At the ML-r2SCAN+rVV10 with HSE06 band edges level, the rhombohedral RbErO2(10-14)/tetragonal Na2HgO2(001) heterojunction (remark: 4f levels left out) shows a barrier height for holes going from RbErO2 to Na2HgO2 of 0.13 eV.
At the ML-r2SCAN+rVV10 level, monolayer Bi2Se3 supported on TiTe2 shows a work of adhesion W_adh for rigid separation of 0.25 J/m².
At the ML-r2SCAN with HSE06 band edges level, Zn_{Mg} in FMg2N (No. 141) (remark: further charges may be stable) shows an E(-/0) - E_VBM of 3.79 eV.
According to ML-r2SCAN+rVV10, averaged at 300 K, Cl2CsHgNO3 (No. 2) has a mean hole effective mass m_h* of 15.7 m₀.
According to ML-r2SCAN meta-GGA, the (150) surface of BaZrO3 (barium zirconate) (No. 63) (from the bulk band edges) has an ionization potential of 5.32 eV.
At the ML-HSE06 hybrid DFT level, S_{i} in PtS2Zn (No. 131) (remark: further charges may be stable) shows an E(0/+) - E_VBM of 0.37 eV.
According to ML-r2SCAN meta-GGA, As2K3O5Rb (No. 8) (remark: without LO-TO splitting) has a maximum zone-center phonon frequency (no LO-TO splitting) of 788 cm-1.
According to ML-HSE06 hybrid DFT, WO2F2 (tungsten difluoride dioxide) (No. 63) has an electronic contribution to the dielectric constant of 3.30.
At the ML-HSE06 hybrid DFT level, CaCs2F3I3Pd (No. 25) shows a predicted E_g of 1.85 eV.
At the ML-r2SCAN meta-GGA level, the Nb3Mg–amorphous Al2O3 interface (remark: a learned potential made the glass) shows a work of adhesion W_ad for rigid separation of 1.95 J/m².
According to ML-r2SCAN+rVV10, C2CsO6Pr (No. 174) has an elastic shear modulus of 23.0 GPa.
According to ML-r2SCAN with HSE06 band edges, Cl_{O} in CaO7Si2Zr (No. 5) (in the growth environment that most promotes this defect) (remark: further charges may be stable) has a defect formation energy with E_F halfway between the VBM and CBM of 0.98 eV.